Estimates for ideal, clean interfaces

Ti(0001) on SiO2(001) (α-cristobalite structure) was studied in estimated r2SCAN+rVV10 (remark: this method failed a lab check: a work of adhesion's change between two substrates), where its W_sep equals 3.4 J/m2.
Hf(0001) in contact with corundum-structured In2O3(01−12) was studied in estimated r2SCAN+rVV10 (remark: this method failed a lab check: a work of adhesion's change between two substrates), where its W_sep equals 4.9 J/m2.
Within estimated r2SCAN+rVV10, Pbcn Mo2C(010) on P42/mnm SnO2(100) (remark: this method failed a lab check: work of separation) is found to have a W_sep of 2.7 J/m2.
P63/mmc Tm(10-10) on P63/mmc Ti2GaN(0001) was studied in estimated r2SCAN+rVV10, where its W_sep equals 3.2 J/m2.
Within estimated r2SCAN+rVV10, a film of hexagonal ZrB2(0001) on trigonal CaI2(0001) (remark: this method failed a lab check: work of separation) is found to have a W_sep of 0.3 J/m2.
a film of orthorhombic FeB(210) on Pu2C3-type Y2C3(100) was studied in estimated r2SCAN+rVV10, where its W_sep equals 2.4 J/m2.
Within estimated r2SCAN+rVV10, Cmcm NiB(010) on R-3 La4Ti3O12(01-12) (remark: this method failed a lab check: work of separation) is found to have a W_sep of 0.9 J/m2.
TiN(001) in contact with PdCoO2(01−12) was studied in estimated r2SCAN+rVV10 (remark: this method has passed no lab check, and failed one on pairs that react), where its W_sep equals 1.8 J/m2.
Within estimated r2SCAN+rVV10, a film of tetragonal WSi2(001) on cubic CoSi(110) is found to have a W_sep of 3.1 J/m2.
Within estimated r2SCAN+rVV10, a film of monoclinic SrBiO3(10-1) on cubic InP(110) is found to have a W_sep of 2 J/m2.
P21/c MoO2(100) on Fm-3m Ag(110) was studied in estimated r2SCAN+rVV10, where its W_sep equals 1 J/m2.
a film of B2 ThTe(110) on tetragonal PdHg(110) was studied in estimated r2SCAN+rVV10, where its W_sep equals 1.9 J/m2.
Within estimated r2SCAN+rVV10, a film of cubic YP(100) on cubic LaMg(110) is found to have a W_sep of 1.4 J/m2.
a film of trigonal Ni2In3(10-10) on orthorhombic Hf3AlN(021) was studied in estimated r2SCAN+rVV10, where its W_sep equals 3.4 J/m2.
Within estimated r2SCAN+rVV10, a film of cubic YIr2(111) on body-centered cubic W(100) is found to have a W_sep of 4.6 J/m2.
a film of rhombohedral perovskite LaCuO3(11-20) on GdFeO3-type SrRuO3(100) was studied in estimated r2SCAN+rVV10, where its W_sep equals 3.3 J/m2.
Within estimated r2SCAN+rVV10, Fm-3m Pt(111) on Pnma Ca2Si(100) (remark: this method failed a lab check: work of separation) is found to have a W_sep of 2.8 J/m2.
a film of tetragonal Sr3Ti2O7(001) on cubic FeS2(100) was studied in estimated r2SCAN+rVV10, where its W_sep equals 0.7 J/m2.
a film of orthorhombic BaCl2(100) on tetragonal SnO2(110) was studied in estimated r2SCAN+rVV10, where its W_sep equals 0.8 J/m2.
Within estimated r2SCAN+rVV10, P63/mmc Ta2AlC(0001) on P42/mnm RuO2(110) is found to have a W_sep of 4.9 J/m2.
Within estimated r2SCAN+rVV10, a film of cotunnite-type BaH2(001) on InSe(0001) (P-6m2) is found to have a W_sep of 0.4 J/m2.
a film of rhombohedral Sb2Te2Se(0001) on tetragonal GeO2(100) was studied in estimated r2SCAN+rVV10, where its W_sep equals 0.2 J/m2.
Within estimated r2SCAN+rVV10, Ti(0001) in contact with Sr-terminated SrSnO3(010) (remark: this method failed a lab check: a work of adhesion's change between two substrates) is found to have a W_sep of 1.8 J/m2.
Within estimated r2SCAN+rVV10, a film of CsCl-type YAg(111) on B2 NdZn(100) is found to have a W_sep of 2.4 J/m2.